ML estimates for real and hypothetical materials (not calculations)

We ran ML-hybrid DFT (HSE06) on the (10-14) AlFeO3 surface [R-3c, No. 167] (from the bulk band edges) and found that its ionization potential (IP) is 8.4 eV.